Estimated by a model fitted to DFT

When the nearest-neighbour pair of the H_i defect and the Si_i defect in diamond cubic Si (Fd-3m) is calculated with ML-predicted HSE06, the neutral-state association energy is 2.33 eV.
We ran ML-predicted HSE06 on a single Cd atom replacing Al and the C_i defect on neighbouring sites in w-AlN (remark: shallow levels aren't counted) and found that its ε(-1/-2) − E_V is 4.25 eV.
We ran ML-predicted HSE06 on Ba at an In site paired with O on the In site in cubic In2O3 and found that its binding energy (positive if they attract) (between neutral defects) is 2.92 eV.
We ran ML-HSE06 on the nearest-neighbour pair of the Hf_Ga substitutional defect and the Fe-on-Ga substitution in InGaZnO4 (P2/m) (an ordered alloy) (remark: shallow levels aren't counted) and found that its ε(+1/0) − E_V is 2.29 eV.
When a Lu_Hf substitution paired with interstitial Fe in monoclinic HfO2 is calculated with ML-predicted HSE06, the energy released by the reaction Lu_Hf(-1) + Fe_i(+4) → Lu_Hf–Fe_i(+3) is 1.22 eV.
When Mo_int in charge state +2 in ZnSe (zinc-blende) is calculated with ML-estimated r2SCAN, the diffusion barrier is 1.09 eV.
We ran estimated r2SCAN on Ta(i) [+5] in HfZrO4 (ordered ferroelectric) and found that its migration barrier is 2.46 eV.
We ran ML-HSE06 on Sn in interstitial configuration carrying total charge +2 in orthorhombic Si2N2O and found that its activation energy for migration is 0.9 eV.
When Al on Si's site next to Ni on Zr's site in zircon, ZrSiO4 is calculated with ML-HSE06 (remark: shallow levels aren't counted), the -1/-2 level, VBM-referenced is 1.88 eV.
We ran estimated HSE06 on a complex of Ga on the Si site and a Se atom occupying a Si site in zinc-blende SiGe (an ordered alloy) (remark: shallow levels aren't counted) and found that its 0/-1 level, VBM-referenced is 1.01 eV.
We ran ML-predicted HSE06 on Na on Ga's site next to W on Ga's site in zinc-blende GaP and found that its charge-neutral pair binding energy is 2.81 eV.
We ran estimated HSE06 on the Ba_Zr-N_O complex in monoclinic ZrO2 and found that its binding energy (positive if they attract) (Ba_Zr(-2) + N_O(+1) → Ba_Zr–N_O(-1)) is 1.52 eV.
We ran estimated HSE06 on a Ga_O substitution paired with a Zr_Y substitution in cubic Y2O3 (Ia-3) and found that its pair binding energy (Ga_O(-1) + Zr_Y(-1) → Ga_O–Zr_Y(-2)) is 0.86 eV.
When the Ni interstitial directly beside a vacancy left by a missing Ga atom in zinc-blende GaAs (F-43m) is calculated with ML-predicted HSE06, the energy gain upon v_Ga(0) + Ni_i(0) → v_Ga–Ni_i(0) is 1.57 eV.
We ran ML-HSE06 on O on Si's site next to interstitial Be in 4H-SiC and found that its binding energy of the pair in charge state -1 is 3.13 eV.
When Ca substituting for La paired with the Ni interstitial at nearest-neighbour distance in A-type La2O3 is calculated with surrogate HSE06 (remark: shallow levels aren't counted), the ε(+1/0) − E_V is 2.42 eV.
When the Te-on-Ge substitution in the first coordination shell of the S-on-Ge substitution in alpha-Ge is calculated with estimated HSE06, the energy released by the reaction S_Ge(0) + Te_Ge(+2) + 2 e⁻ → S_Ge–Te_Ge(0) is 1.67 eV.
When a Cu interstitial paired with a Ga_i interstitial in wurtzite GaN (P63mc) is calculated with surrogate HSE06, the charge-neutral pair binding energy is 1.75 eV.
We ran ML-predicted r2SCAN on Sn on interstitial sites with charge 0 in AlAs (zinc-blende) and found that its long-range migration barrier is 1.15 eV.
When the first-neighbour pair formed by substitutional As on the In site and the C_P substitutional defect in zinc-blende InP is calculated with ML-HSE06, the binding energy of the neutral pair is 1.49 eV.
When a nearest-neighbor pair of scandium on the calcium site and sulfur substituting for fluorine in α-CaF2 is calculated with surrogate HSE06, the binding energy (positive if they attract) (S_F(+3) + Sc_Ca(+1) → S_F–Sc_Ca(+4)) is -0.83 eV.
When a C_O substitution next to a Li_i interstitial in wurtzite ZnO is calculated with ML-HSE06, the binding energy with pair and constituents neutral is 1.32 eV.
We ran ML-r2SCAN on interstitial Fe, q = 0 in bixbyite Sc2O3 and found that its energy barrier for diffusion (excluding formation) is 0.92 eV.
We ran estimated HSE06 on Cl occupying one O site in the first coordination shell of Sn substituting for Si in hafnon, HfSiO4 and found that its binding energy of the +3 complex is 0.53 eV.